Machine-learning estimates, not calculations

Fm-3m Pd(111) on Pm-3m NdHg(100) was studied in ML-estimated r2SCAN+rVV10, where its work of separation equals 3.9 J/m².
Pbcn W₂C (101) deposited on P-31m InSiTe₃ (0001) was studied in ML-estimated r2SCAN+rVV10 (remark: this method failed a lab check: work of separation), where its work of separation equals 2 J/m².
Within ML-estimated r2SCAN+rVV10, Fm-3m Pd(100) on P42/nmc HfO2(100) (remark: this method failed a lab check: work of separation) is found to have a work of separation of 1.5 J/m².
Imma BaAg₂ (011) deposited on Im-3m Li (100) was studied in ML-estimated r2SCAN+rVV10, where its work of separation equals 0.9 J/m².
Within ML-estimated r2SCAN+rVV10, Pm-3m SmRh (111) deposited on Im-3m Na (100) is found to have a work of separation of 1.4 J/m².
Pna2₁ MgSiN₂ (010) deposited on R-3c InF₃ (10-14) was studied in ML-estimated r2SCAN+rVV10, where its work of separation equals 2.6 J/m².
P6₃/mmc Zr (10-10) deposited on Pnnm CuSe₂ (010) was studied in ML-estimated r2SCAN+rVV10, where its work of separation equals 4.5 J/m².
P2₁3 PtAl (110) deposited on Im-3m W (110) was studied in ML-estimated r2SCAN+rVV10, where its work of separation equals 4 J/m².
Sr (111)/thortveitite-structured Y₂Si₂O₇ (111) was studied in ML-estimated r2SCAN+rVV10 (remark: this method failed a lab check: a work of adhesion's change between two substrates), where its work of separation equals 0.9 J/m².
Within ML-estimated r2SCAN+rVV10, P6/mmm BaAg₅ (0001) deposited on Pnna BiNbO₄ (100) (remark: this method failed a lab check: work of separation) is found to have a work of separation of 1.3 J/m².
Cmcm Ca3VN3(010) on R-3c TeO3(0001) was studied in ML-estimated r2SCAN+rVV10, where its work of separation equals 3.8 J/m².
Within ML-estimated r2SCAN+rVV10, Pm-3m TaIr₃ (110) deposited on P4/nmm SnO (001) (remark: this method failed a lab check: work of separation) is found to have a work of separation of 2.2 J/m².
P63/mmc SrCuAs(0001) on P-3m1 SnSe2(0001) was studied in ML-estimated r2SCAN+rVV10, where its work of separation equals 0.8 J/m².
Within ML-estimated r2SCAN+rVV10, Im-3m W(100) on P42/nmc ZrO2(001) (remark: this method failed a lab check: work of separation) is found to have a work of separation of 2.8 J/m².
Within ML-estimated r2SCAN+rVV10, P-31c Ti₆O (10-10) deposited on Fd-3m HfMo₂ (111) is found to have a work of separation of 5.2 J/m².
P6₃/mmc Ru (10-10) deposited on P4₂/mnm MgH₂ (100) was studied in ML-estimated r2SCAN+rVV10 (remark: this method failed a lab check: work of separation), where its work of separation equals 2.5 J/m².
Within ML-estimated r2SCAN+rVV10, Im-3m Ta (110) deposited on P2₁3 PtAl (111) is found to have a work of separation of 4.4 J/m².
I4/m Nb₄N₅ (100) deposited on Fm-3m TbN (100) was studied in ML-estimated r2SCAN+rVV10 (remark: this method failed a lab check: work of separation), where its work of separation equals 2.3 J/m².
Within ML-estimated r2SCAN+rVV10, Tl (0001)/matlockite-structured LaOCl (001) (remark: this method failed a lab check: a work of adhesion's change between two substrates) is found to have a work of separation of 0.3 J/m².
Within ML-estimated r2SCAN+rVV10, Pm-3m MgPd (110) deposited on P6₃/mmc LiO (11-20) (remark: this method failed a lab check: work of separation) is found to have a work of separation of 1.8 J/m².
Fd-3m C(111) on R-3m GeSb2Te4(0001) was studied in ML-estimated r2SCAN+rVV10, where its work of separation equals 1.1 J/m².
Ti (0001)/TiO₂ (001) (anatase type) was studied in ML-estimated r2SCAN+rVV10 (remark: this method failed a lab check: a work of adhesion's change between two substrates), where its work of separation equals 3.3 J/m².
Within ML-estimated r2SCAN+rVV10, Cmc2₁ Ge₂ON₂ (010) deposited on Pnma YCrO₃ (110) is found to have a work of separation of 2.4 J/m².
Within ML-estimated r2SCAN+rVV10, I-42m Zr₃GeO₈ (001) deposited on I-42d SiO₂ (001) is found to have a work of separation of 2.8 J/m².
I4/mmm Pt₂Si (112) deposited on Fm-3m Ag (110) was studied in ML-estimated r2SCAN+rVV10, where its work of separation equals 2.5 J/m².
P6₃/mmc Ti₂InN (10-10) deposited on P6₃/mmc Os (0001) was studied in ML-estimated r2SCAN+rVV10, where its work of separation equals 2.7 J/m².
Pcca BiGaO₃ (100) deposited on Pmc2₁ AlInN₂ (010) [wurtzite (10-10)] was studied in ML-estimated r2SCAN+rVV10, where its work of separation equals 2.1 J/m².
Within ML-estimated r2SCAN+rVV10, Ba (110)/cubic perovskite-structured SrMoO₃ (110) (remark: this method has passed no lab check, and failed one on pairs that react) is found to have a work of separation of 1.5 J/m².
Within ML-estimated r2SCAN+rVV10, P6₂22 NbGe₂ (0001) deposited on Fm-3m Ir (111) is found to have a work of separation of 4.4 J/m².
Within ML-estimated r2SCAN+rVV10, P-31m Li₂ZrF₆ (10-10) deposited on R-3m Ba₃As₂O₈ (01-12) is found to have a work of separation of 0.6 J/m².
P-6m2 WN (10-10) deposited on P4₂/mnm RuO₂ (101) was studied in ML-estimated r2SCAN+rVV10, where its work of separation equals 2.1 J/m².
Within ML-estimated r2SCAN+rVV10, P63/mmc ZrNi3(0001) on R-3c Fe2O3(0001) (remark: this method failed a lab check: work of separation) is found to have a work of separation of 3.7 J/m².